A: Ga0.8Cr0.2S has an ML-estimated band-gap energy of 2.18 eV.
Exercise 4. Use the fact that the ML-estimated linear thermal expansion coefficient of Lu2Te3 is 11.2 10⁻⁶ K⁻¹.
entry: RbAuSe0.95S0.05 | ML-estimated direct gap | 2.56 electron volts
"Sr5Ho8Mn4O21","ML-estimated energy gap","3.13 eV"